Surrogate-model predictions

tetragonal TiAl3(101)/monoclinic NbSb2(20-1) junction | ML-predicted r2SCAN+rVV10 | work of interfacial separation 2.44 J m-2
cubic RbCl(100)/cubic CaTe(100) junction | ML-predicted r2SCAN+rVV10 | work of interfacial separation 0.52 J m-2
C15 NdPt2(111)/monoclinic SrAl4O7(100) junction | ML-predicted r2SCAN+rVV10 (remark: this method failed a lab check: work of separation) | work of interfacial separation 1.8 J m-2
hexagonal Be(0001)/rhombohedral AlF3(0001) junction | ML-predicted r2SCAN+rVV10 (remark: this method failed a lab check: work of separation) | work of interfacial separation 0.47 J m-2
cubic CsPbBr3(110)/cubic SnF3(110) junction | ML-predicted r2SCAN+rVV10 | work of interfacial separation 0.37 J m-2
cubic HfRu(111)/rhombohedral NaHoS2(0001) junction | ML-predicted r2SCAN+rVV10 (remark: this method failed a lab check: work of separation) | work of interfacial separation 1.64 J m-2
Pm-3m Ti3AlN(110) on I-42m Cu2ZnSiTe4(110) | ML-predicted r2SCAN+rVV10 (remark: this method failed a lab check: work of separation) | work of interfacial separation 2.91 J m-2
Pnma SrCaGe(100) on F-43m AlSb(111)B | ML-predicted r2SCAN+rVV10 | work of interfacial separation 1.39 J m-2
bcc Ta(111)/tetragonal TaP(001) junction | ML-predicted r2SCAN+rVV10 | work of interfacial separation 4.98 J m-2
tetragonal TiGa3(001)/chalcopyrite MgGeP2(101) junction | ML-predicted r2SCAN+rVV10 (remark: this method failed a lab check: work of separation) | work of interfacial separation 1.59 J m-2
orthorhombic Nb2C(011)/cubic CoGa(110) junction | ML-predicted r2SCAN+rVV10 | work of interfacial separation 2.66 J m-2
tetragonal Zr3Te(110)/fcc Pt(100) junction | ML-predicted r2SCAN+rVV10 | work of interfacial separation 6.19 J m-2
L12 NbIr3(100)/CaCu5-type ThIr5(0001) junction | ML-predicted r2SCAN+rVV10 | work of interfacial separation 6.02 J m-2
Fm-3m TiC(100) on I4/mmm Mn2Au(001) | ML-predicted r2SCAN+rVV10 | work of interfacial separation 2.65 J m-2
P-4m2 HgCdTe2(001) [zincblende (100)] on P4/nmm PrOI(001) | ML-predicted r2SCAN+rVV10 | work of interfacial separation 0.19 J m-2
C2/c Cu6Sn5(001) on Pnma SrRuO3(010) | ML-predicted r2SCAN+rVV10 | work of interfacial separation 1.68 J m-2
B2 VTc(110)/cubic FeSi(110) junction | ML-predicted r2SCAN+rVV10 (remark: this method failed a lab check: work of separation) | work of interfacial separation 5 J m-2
monoclinic InTaO4(010)/hexagonal K3Sb(0001) junction | ML-predicted r2SCAN+rVV10 | work of interfacial separation 0.9 J m-2
monoclinic TiO(20-1)/monoclinic CuAl(001) junction | ML-predicted r2SCAN+rVV10 | work of interfacial separation 2.89 J m-2
hexagonal Ni3N(10-11)/cubic ScAl3(100) junction | ML-predicted r2SCAN+rVV10 | work of interfacial separation 4.66 J m-2
Be(0001) on Ni2Si(210) (Co2Si structure) | ML-predicted r2SCAN+rVV10 (remark: this method has passed no lab check, and failed one on pairs that react) | work of separation (WoS) 3.78 J m-2
pyrite-type PdAs2(110)/monoclinic Pt6Si5(001) junction | ML-predicted r2SCAN+rVV10 | work of interfacial separation 2.16 J m-2
trigonal Ta2C(01-11)/cubic ZrIr3(110) junction | ML-predicted r2SCAN+rVV10 | work of interfacial separation 5.59 J m-2
Sn(100)/Sr-terminated cubic perovskite-type SrMoO3(001) stack | ML-predicted r2SCAN+rVV10 (remark: this method has passed no lab check, and failed one on pairs that react) | work of separation (WoS) 0.99 J m-2
P-3m1 ZrTe2(0001) on Fm-3m Na2Se(111) | ML-predicted r2SCAN+rVV10 (remark: this method failed a lab check: work of separation) | work of interfacial separation 0.26 J m-2
fcc Ag(110)/WC-type ZrTe(11-20) junction | ML-predicted r2SCAN+rVV10 | work of interfacial separation 1.35 J m-2
β-Mo2N(100)/tetragonal TiAl(110) junction | ML-predicted r2SCAN+rVV10 | work of interfacial separation 4.24 J m-2
cubic SrZrO3(110)/cubic BAs(110) junction | ML-predicted r2SCAN+rVV10 | work of interfacial separation 1.37 J m-2
cubic ScN(100)/β-TeO3(01-12) junction | ML-predicted r2SCAN+rVV10 | work of interfacial separation 2.17 J m-2
fcc Ag(100)/cubic Yb(100) junction | ML-predicted r2SCAN+rVV10 | work of interfacial separation 2.04 J m-2
Pd(111) on ZrSiO4(100) (zircon structure) | ML-predicted r2SCAN+rVV10 (remark: this method failed a lab check: a work of adhesion's change between two substrates) | work of separation (WoS) 1 J m-2
WC-type MoP(10-10)/orthorhombic LiC(011) junction | ML-predicted r2SCAN+rVV10 (remark: this method failed a lab check: work of separation) | work of interfacial separation 0.78 J m-2